Estimates, from a fitted model

Table. ML-estimated static dielectric constant.
GaScO3 | 14.6
Eu7Nb3O18 | 21.6
LuO4Sb | 13.9
Ca2MgMoO6 | 19.7
Sr4Er2As2Cl2O9 | 11.7
TmAs2BiO8 | 20.7
O14S3Ta2 | 16.0
Nb2Pb5S15Ta2 | 58
Pnma CsZr0.5C0.5SeN | 9.9
GdLaO3 | 28.3
ClLa3O4 | 16.9
RbLi2H3O3 | 7.4
P4/nbm BaNa2O12V4 | 8.7
YbCl2.95Br0.05 | 6.7
Sc0.45Al0.55P | 16.9
In5Cl7 | 19.4
SrSn0.83Ti0.17O3 | 23.6
P2_1/c AgBaO4V | 12.4
CaW0.9Mo0.1O4 | 10.7
C2/c H20Be3As4O12N2C4 | 4.72
CaO7Sc4 | 20.0
Ba3Nb2O9Pb | 101
Na2BrCl3 | 6.5
Ba4MgO12Ta3 | 26.1